Properties predicted by machine learning for known or invented materials.

compound  space group  theory  result
Cr₃AgCl₈  R3̄m, No. 166  ML-r2SCAN+U+rVV10  plasma frequency 0.88 eV
Al18Zn2Ga36Cu  Pmn21  ML-r2SCAN  plasma frequency 4.83 eV
Ni6AuAl  I-4c2  ML-r2SCAN  plasma frequency 4.67 eV
CuMg₂Sn  Cmcm, No. 63  ML-r2SCAN  plasma frequency 5.39 eV
SeNi₂Ru₃  Cmmm, No. 65  ML-r2SCAN  plasma frequency 4.24 eV
In₂CuLa₈  C2/m, No. 12  ML-r2SCAN  plasma frequency 2.18 eV
Tc₃RbSi₂  C2/m, No. 12  ML-r2SCAN, from the Fermi surface  mean plasma frequency 2.70 eV
HoTa6Cu3B4Pt6  P21/m  ML-r2SCAN  plasma frequency 2.70 eV
WPt₃Ir₇Ni₇Al₇Nb₇  P4/nmm, No. 129  ML-r2SCAN  plasma frequency 2.79 eV
RhSn₂₀Cu₄₇Ca₂Ba₄  R3̄m, No. 166  ML-r2SCAN  plasma frequency 3.12 eV
Y4Ga3Al  Pmm2  ML-r2SCAN  plasma frequency 2.92 eV
AgPd₅Hf₆  Immm, No. 71  ML-r2SCAN  plasma frequency 4.68 eV